Estimates from a network trained on simulations for materials that may not exist (not calculations).

| formula | space group | theory | electronic permittivity |
|---|---|---|---|
| Ba5Ta2S9(S2) | C2/c | ML-HSE06 | 5.24 |